Crystal & Symmetry & Method & ε2^inter(0.5 eV) \\
\hline
cubic Laves phase Pt₂Nd & - & ML-r2SCAN & 60 \\
As₆Ir & #202 & ML-r2SCAN & 30.1 \\
In₇Co₆Sn₄B₃Au₁₀ & #8 & ML-r2SCAN & 77 \\
Ta₂IrYGe₂ & #99 & ML-r2SCAN & 28.0 \\
NbPd2Ga2 & Pmmn & ML-r2SCAN & 48 \\
Mn₃Ga₈Co₃Si₄Pt₂ & #119 & ML-r2SCAN & 43.7 \\
LiPa4Ni4S17 & R3 & ML-r²SCAN+rVV10 & 10.0 \\
Ir₅FeW₂ & #38 & ML-r2SCAN & 65 \\
Ni₂Fe₇Y₃ & #166 & ML-r2SCAN & 72 \\
ZnAuTa & #129 & ML-r2SCAN & 43.0 \\
GaNiCoTi & #216 & ML-r2SCAN & 7.8 \\
InPtCe₂ & #99 & ML-r²SCAN+rVV10 & 65 \\
GaMnCr₂ & #216 & ML-r2SCAN & 24.3 \\
AlZr₄Si & #124 & ML-r2SCAN & 63 \\
YPd₂Yb & #225 & ML-r2SCAN & 41.0 \\
HfTiTl2 & P4/mmm & ML-r2SCAN & 43.3 \\
FeCr₂B₃ & #164 & ML-r2SCAN & 69 \\
Sr4Ca2Ta6Nb3 & P-3m1 & ML-r2SCAN & 68 \\
Au₅Pt₆Ni₄Al₅ & #2 & ML-r2SCAN & 90 \\
Sn₂Ag₁₅Zn₆Ca₆Ba₁₅ & #148 & ML-r2SCAN & 67 \\
InTi₃ & #194 & ML-r2SCAN & 66 \\
Pd₉ScY₂ & #189 & ML-r2SCAN & 25.3 \\
Ba2Ga3Sn & P3m1 & ML-r2SCAN & 10.9 \\
SnVIrPt & Pmmm & ML-r2SCAN & 50 \\